Properties predicted by machine learning for materials that may not exist:

Within ML-r2SCAN+rVV10, the (1 0 0) K7Li2LuSe6 surface (P1, triclinic) is found to have an ionization potential of 3.39 eV.

Within ML-r2SCAN+D3, amorphous As39Ge27Se34 (remark: a learned potential made the glass) is found to have a predicted gap without tail states of 1.37 eV.

Within ML-r2SCAN, ScPt3 on Ge(110) is found to have an interface energy of 0.28 J/m².

Within ML-r2SCAN+rVV10 with HSE06 band edges, an anti-Ruddlesden–Popper Ca4Bi2O(001)/tetragonal copper indium sulfide (110) stack, lattice match 2 is found to have a valence offset (film less substrate) of 1.18 eV.